Estimates, from a fitted model

Columns: ML-estimated static dielectric constant; ML-estimated modulus of compression [GPa]
Ba3La2SeO5 | 25.1 71
BeBGeO4(OH) | 6.0 89
ZrZnO3 | 22.3 176
RhBr3 | 6.4 23.5
Li2HC2O4 | 5.6 27.9
Ba3Mn2WO9 [#164] | 25.0 130
DyTiNbO6 | 27.0 155
NaH4C3S3N3O | 5.2 11.9
GdIn3Ca2O8 | 15.5 146
CaAs4O11 | 9.5 81
Co2.45Al0.55O4 | 10.6 231
Ba2YbTa0.75Sb0.25O6 | 29.0 138
Sc0.95Y0.05AsO4 | 11.9 165
Ca2Fe2Sn2O9 | 14.2 139
Sr4NdGa3O10 | 13.5 100
IF | 5.7 11.7
KRbV2O6 | 10.4 28.0
Sr2GeO4 | 11.2 88
YVSi2O8 | 9.4 154
K5SrFeV4O15 | 10.1 52
Sc0.77Al0.23N | 37.5 213
Zr0.41Ti0.59PbO3 | 327 89
Zn3(SbO4)2 | 11.8 142
BaH2SBr2 | 7.7 19.6